Values estimated by a neural network for known or invented materials:

We ran ML-r2SCAN on a (211)-oriented Tm2Sr2Sn surface (P4/mbm, tetragonal) and found that its workfunction is 2.87 eV.

We ran ML-r2SCAN+rVV10 on monolayer SnS2 on MoSi2(110) and found that its work of adhesion W_adh for rigid separation is 2.64 J/m^2.

We ran ML-r2SCAN on Ge/Ac site exchange in AcGe3 (I4/mmm, tetragonal) (charge: 0) and found that its formation energy of a pair of neighbouring anti-site defects is 2.83 eV.

When amorphous Al57Ti43 oxide is calculated with ML-r2SCAN with HSE06's shift (remark: a learned potential made the glass; this method failed a lab check), the estimated Tauc band gap is 4.23 eV.

When amorphous As11Te61Sb28 is calculated with ML-r2SCAN+rVV10 (remark: a learned potential made the glass), the modulus of elasticity is 21.2 GPa.

We ran ML-r2SCAN on As53Se12S35 glass (at.%) (remark: a learned potential made the glass) and found that its static dielectric constant is 10.4.

When Tb2SiS4Se (Pbcm) is calculated with ML-r2SCAN, the hole effective mass mp* is 0.84 m0.

When a (100)-oriented YO2 surface (Pa-3, cubic) is calculated with ML-r2SCAN, the VBM depth below vacuum is 5.16 eV.